Properties predicted by machine learning for possibly hypothetical materials

According to ML-r2SCAN, NbMg6Zn (space group R3) has a C_abs/V of a small sphere in water (700–1350 nm) of 3.96 μm²/μm³.